Rough figures, taken from calculations and perturbed at random

Within approximate HSE06 hybrid DFT, the carbon interstitial adjacent to the hydrogen interstitial in Si is found to have a binding energy (positive = bound) for EF at midgap of 2.82 eV.

A germanium-on-aluminum substitution adjacent to a germanium-on-aluminum substitution in corundum (Al2O3) was studied in approximate HSE06 hybrid DFT, where its ε(0/−2) − Ev equals 6.17 eV.

Within approximate HSE06 hybrid DFT, F on O's site next to a vacancy of O in monoclinic HfO2 [P21/c] is found to have an ε(+2/+1) − Ev of 3.92 eV.

An aluminum-on-gallium substitution adjacent to a sulfur-on-oxygen substitution in monoclinic Ga2O3 was studied in approximate HSE06 hybrid DFT (remark: Al_Ga–S_O(+6) can rearrange into a lower defect; Al_Ga–S_O(+6) may not be converged; the host may rearrange around Al_Ga–S_O(+4); the host may rearrange around Al_Ga–S_O(+6)), where its ε(+6/+4) − Ev equals 0.49 eV.

A tin-on-indium substitution adjacent to zinc on the gallium site in monoclinic InGaZnO4 [P2/m, no. 10] (an ordered alloy) was studied in approximate HSE06 hybrid DFT, where its binding energy (positive = bound) for neutral pair from neutral constituents equals 2.55 eV.

C on O's site next to Ti on Hf's site in HfZrO4 [Pc] (an ordered alloy) was studied in approximate HSE06 hybrid DFT (remark: the host may rearrange around C_O–Ti_Hf(+4)), where its ε(+4/+2) − Ev equals 2.67 eV.

An arsenic-on-nitrogen substitution adjacent to an iron-on-gallium substitution in GaN was studied in approximate HSE06 hybrid DFT, where its binding energy (positive = bound) for neutral pair from neutral constituents equals 0.26 eV.

Phosphorus-vacancy-assisted migration of phosphorus-site nitrogen in GaP (singly positive) was studied in approximate r2SCAN meta-GGA (remark: At the lowest form or the saddle a carrier is only weakly bound, and spreads over much of the supercell), where its migration barrier for 3D diffusion equals 2.46 eV.

A carbon-on-nitrogen substitution adjacent to a gallium-on-aluminum substitution in AlN was studied in approximate HSE06 hybrid DFT, where its ε(0/−1) − Ev equals 1.19 eV.

A strontium-on-lanthanum substitution adjacent to a zirconium-on-lanthanum substitution in hexagonal La2O3 was studied in approximate HSE06 hybrid DFT (remark: the host may rearrange around Sr_La–Zr_La(+1)), where its ε(+1/0) − Ev equals 0.6 eV.

Within approximate r2SCAN meta-GGA, Na migration by the interstitial mechanism in ZnSe [F-43m] (zinc-blende, charge +1) is found to have a migration barrier for 3D diffusion of 0.68 eV.

B on Si's site next to C on Si's site in 3C-SiC [F-43m] was studied in approximate HSE06 hybrid DFT, where its binding energy (positive = bound) for B_Si^{•} + C_Si^{×} ⇌ (B_Si-C_Si)^{•} equals 1.05 eV.

Within approximate HSE06 hybrid DFT, an oxygen-on-phosphorus substitution adjacent to a tin-on-indium substitution in InP is found to have an ε(+2/0) − Ev of 0.4 eV.

Within approximate HSE06 hybrid DFT, a carbon-on-oxygen substitution adjacent to a zirconium-on-indium substitution in bixbyite In2O3 [Ia-3, no. 206] (remark: C_O–Zr_In(+7) may not be converged; C_O(+6) may not be converged) is found to have a binding energy (positive = bound) for Fermi level at the host's own trapped hole's level of -2.49 eV.

Within approximate HSE06 hybrid DFT, a nitrogen-on-arsenic substitution adjacent to a silicon-on-arsenic substitution in GaAs is found to have a binding energy (positive = bound) for neutral pair from neutral constituents of -0.04 eV.

C on Si's site next to Ti on Si's site in beta-Si3N4 [P63/m] was studied in approximate HSE06 hybrid DFT, where its binding energy (positive = bound) for C_Si^{×} + Ti_Si^{×} ⇌ (C_Si-Ti_Si)^{×} equals 0.01 eV.

Within approximate r2SCAN meta-GGA, cobalt-vacancy-assisted migration of cobalt-site titanium in fluorite-type CoSi2 is found to have a migration barrier for 3D diffusion of 3.55 eV.

An oxygen monovacancy adjacent to a silicon monovacancy in quartz (SiO2) [P3_221, no. 154] was studied in approximate HSE06 hybrid DFT, where its binding energy (positive = bound) for V_O^{×} + V_Si′ ⇌ (V_O-V_Si)′ equals 5.84 eV.

Within approximate HSE06 hybrid DFT, Na on Cu's site next to interstitial H in Cu2O [Pn-3m] (remark: Na_Cu–H_i(-1) is lower with its parts further apart) is found to have an ε(0/−1) − Ev of 2.03 eV.

Within approximate HSE06 hybrid DFT, an aluminum-on-zirconium substitution adjacent to a gallium-on-zirconium substitution in baddeleyite (ZrO2) is found to have a binding energy (positive = bound) for neutral pair from neutral constituents of 1.46 eV.

Within approximate HSE06 hybrid DFT, Zr_i diffusion in bixbyite Y2O3 (doubly positive) (remark: If the spin changes on the way, to 2 unpaired electrons, the barrier in r2SCAN could be as low as 2.01 eV; If the spin changes on the way, to 2 unpaired electrons, the barrier in HSE06 could be as low as 1.94 eV) is found to have a migration barrier for 3D diffusion of 2.4 eV.

Within approximate r2SCAN meta-GGA, Pd_i diffusion in rhombohedral LaAlO3 (doubly positive) is found to have a migration barrier for 3D diffusion of 3.81 eV.

Within approximate r2SCAN meta-GGA, Hf_i diffusion in wurtzite BeO (net charge +4) is found to have a migration barrier within the (0 0 1) plane of 2.18 eV.

A beryllium-on-boron substitution adjacent to a beryllium-on-boron substitution in cubic BN [F-43m, no. 216] was studied in approximate HSE06 hybrid DFT (remark: a level of Be_B–Be_B(0) may be missing), where its binding energy (positive = bound) for neutral pair from neutral constituents equals 0.66 eV.